Surrogate-model predictions

crystal  space group  system  functional  remark  result
periclase (MgO)  -  In_Mg–Sr_Mg pair  surrogate HSE  -  binding energy (positive if they attract) (Fermi level at the valence band's top) -0.26 eV
wurtzite OZn  -  Be_Zn–S_O pair  ML-HSE  -  binding energy (positive if they attract) (Be_Zn(0) + S_O(+2) → Be_Zn–S_O(+2)) 0.67 eV
alpha-quartz O2Si  -  Sn_Si–Be_i pair  ML-HSE  -  binding energy (positive if they attract) (Sn_Si(-1) + Be_i(0) → Sn_Si–Be_i(-1)) 1.17 eV
diamond cubic Si  Fd-3m  Cu_i–N_i pair  ML-predicted HSE  -  binding energy (positive if they attract) (Fermi level at mid-gap) 1.19 eV
C  Fd-3m  In on C's site next to interstitial H  ML-HSE  -  binding energy (positive if they attract) (between neutral defects) 3.16 eV
GaInO4Zn  P2/m  B_Ga–O_i pair, compositionally ordered alloy  ML-predicted HSE  shallow levels aren't counted  transition level above valence band (+1/0) 1.01 eV
wurtzite BeO  P63mc  Y_Be–F_i pair  ML-estimated HSE  -  binding energy (positive if they attract) (Y_Be(+1) + F_i(+1) → Y_Be–F_i(+2)) 0.07 eV
HfO4Si  I41/amd  phosphorus diffusing interstitially, zircon-type, singly positive  ML-predicted HSE  -  migration barrier 1.26 eV
zinc-blende ZnS  F-43m  Cu on Zn's site next to interstitial H  ML-predicted HSE  -  binding energy (positive if they attract) (Cu_Zn(-1) + H_i(-1) → Cu_Zn–H_i(-2)) -0.3 eV
zinc-blende AlAs  F-43m  N_As–Sr_Al pair  surrogate HSE  shallow levels aren't counted  transition level above valence band (0/-1) 0.52 eV
cubic In2O3  -  Be_In–Fe_i pair  ML-predicted HSE  shallow levels aren't counted  transition level above valence band (+3/+2) 0.55 eV
zinc-blende GaP  F-43m  Lu_Ga–V_P pair  ML-HSE  shallow levels aren't counted  transition level above valence band (-1/-2) 1.91 eV
monoclinic HfO2  -  Li_Hf–Zr_Hf pair  estimated HSE  shallow levels aren't counted  transition level above valence band (-1/-3) 1.73 eV
4H-CSi  -  Ge_Si–Be_i pair  estimated HSE  shallow levels aren't counted  transition level below conduction band (+2/0) 1.1 eV
hexagonal GaN  -  Ag_Ga–Cd_Ga pair  ML-predicted HSE  -  binding energy (positive if they attract) (between neutral defects) 0.43 eV
hexagonal La2O3  P-3m1  Sr on La's site next to interstitial C  ML-HSE  shallow levels aren't counted  transition level above valence band (+1/-1) 3.16 eV
2H-S2W  -  P_S–Zr_W pair  estimated HSE  shallow levels aren't counted  transition level below conduction band (-1/-2) 0.78 eV
InGaAs2  P-4m2  F migration by the interstitial mechanism, ordered zinc-blende, charge +1  ML-estimated HSE  -  migration barrier 1.34 eV
zinc-blende InP  F-43m  Te on P's site next to interstitial C  ML-HSE  -  binding energy (positive if they attract) (Te_P(+1) + C_i(+1) → Te_P–C_i(+2)) -0.28 eV
β-N4Si3  -  Ga_Si–Ta_Si pair  ML-HSE  -  binding energy (positive if they attract) (Ga_Si(0) + Ta_Si(+1) → Ga_Si–Ta_Si(+1)) 0.16 eV
HfO4Zr  Pc  In_Zr–La_Hf pair, compositionally ordered alloy  surrogate HSE  -  binding energy (positive if they attract) (In_Zr(-1) + La_Hf(-1) → In_Zr–La_Hf(-2)) -0.09 eV
monoclinic Ga2O3  -  Li_Ga–Ta_Ga pair  ML-estimated HSE  shallow levels aren't counted  transition level below conduction band (+1/0) 3.27 eV
Al2O3  R-3c  migration of the Ni_Al–V_Al pair, corundum, doubly negative  ML-estimated HSE  -  migration barrier 2.44 eV
zinc-blende GeSi  -  Be_Ge–C_Si pair, compositionally ordered alloy  estimated HSE  -  binding energy (positive if they attract) (Fermi level at the conduction band's bottom) -0.07 eV